## In2AsP [I-42d], C on P's site, in the growth that favours it most
ML-r2SCAN+rVV10 with HSE06 band edges results
remark: further charges may be stable
formation energy with Fermi level in mid gap: 2.42 eV